Surrogate-model predictions

{"compound": "Zr2InN(0001) covered by Mo3Ga(111)", "method": "ML-estimated r²SCAN+rVV10", "work of separation [J m-2]": 3.93}
{"compound": "ScS(100) covered by TiAlN2(001) [rock salt (100)]", "method": "ML-estimated r²SCAN+rVV10", "work of separation [J m-2]": 1}